Approximate values: calculated results with some random noise added.

We consider the germanium-vacancy pair (Ge<sub>Y</sub>–Vac<sub>Y</sub>) in cubic yttrium oxide, for which the approximate r2SCAN lowest energy found at a separation of 5.35 Å relative to the nearest-neighbor pair (charge state -2) is about 0.53 eV.
We report the approximate r2SCAN lowest energy found at a separation of 5.67 Å relative to the nearest-neighbor pair (charge state +2) for O on As's site next to Se on As's site in zinc-blende GaAs (F-43m) as -0.05 eV.
For the lowest energy found at a separation of 3.64 Å relative to the nearest-neighbor pair (charge state 0) for Ca on Al's site next to S on N's site in wurtzite AlN (P63mc), the approximate r2SCAN value is 0.1 eV.
The approximate r2SCAN lowest energy found at a separation of 3.96 Å relative to the nearest-neighbor pair (charge state -2) for the nitrogen-nitrogen pair (N<sub>O</sub>–N<sub>O</sub>) in α-alumina is -0.18 eV.
For Se on S's site next to a vacancy of Mo in 2H-MoS2 (P63/mmc), we find the approximate r2SCAN lowest energy found at a separation of 3.98 Å relative to the nearest-neighbor pair (charge state 0) to be 0.1 eV.
The lowest energy found at a separation of 4.87 Å relative to the nearest-neighbor pair (charge state -2) that approximate r2SCAN assigns to the nitrogen-nitrogen pair (N<sub>O</sub>–N<sub>O</sub>) in C-type yttrium oxide is -0.10 eV.
